Crystal; Symmetry; System; Functional; Remark; Result
Ge14Nb5O4N17; P-1; -; ML-r2SCAN; -; bulk modulus 79 GPa
a-Ge31Se26S43 (at.%); -; -; ML-r2SCAN with HSE06's shift; "a learned potential made the glass; this method failed a lab check"; predicted Tauc gap 1.96 eV
Rb2BeGeSe2S2; I-4; -; ML-r2SCAN; -; electronic permittivity by r2SCAN 4.30
Ir; Fm-3m; Mn as a dilute alloying solute; ML-r2SCAN; -; heat of solution from its element -0.92 eV
a-(TiO2)0.84(SiO2)0.16; -; -; ML-r2SCAN+rVV10; a learned potential made the glass; formation energy -3.23 eV/atom
Cmcm YGe(010) on R3m GeTe(11-20); -; -; ML-r2SCAN+rVV10 with HSE06 band edges; this method failed a lab check; electron barrier 0.54 eV
Pt2Bi3Sb; R-3; (10-14) surface plane; ML-r2SCAN; -; work function 4.27 eV
Y3MgIr8; R3m; -; ML-r2SCAN; -; energy of formation -0.72 eV/atom
a-(Bi2O3)0.449(SiO2)0.42(TiO2)0.13; -; -; ML-r2SCAN+rVV10; a learned potential made the glass; density 6.79 g/cm³
Pb0.5Sr0.5SnO3–LaSc0.5Al0.5O3 heterointerface, (001) orientation, at the in-plane lattice constant of Ca0.5Pb0.5Zr0.5Hf0.5O3; -; -; an ML model of a dielectric-dependent hybrid with spin–orbit coupling; this method failed a lab check; hole barrier from the first layer into the second 0.44 eV
LiAgBeSiS4; I-4; neutral vacancy on the Si sublattice (V_Si), Si-rich; ML-r2SCAN; -; defect formation energy 5.21 eV
Cd0.5625Zn0.4375Se–In0.125Al0.875As0.6875Sb0.3125 heterointerface, (001) orientation, at the in-plane lattice constant of Zn0.375Cd0.625Se; -; -; ML-HSE06 with spin–orbit coupling; this method failed a lab check; hole barrier from the first layer into the second -0.89 eV
SO; P2_1; -; ML-r2SCAN+rVV10; -; predicted band gap 1.80 eV
BaSiN2; Pbca; C on N's site; ML-HSE06; further charges may be stable; transition level above valence band (0/-1) 1.45 eV
Ca2TiO4; Pnma; Nb on Ti's site; ML-HSE06; further charges may be stable; transition level above valence band (+1/0) 4.73 eV
MgZr3Ni8; R3m; -; ML-r2SCAN; -; plasma frequency 2.51 eV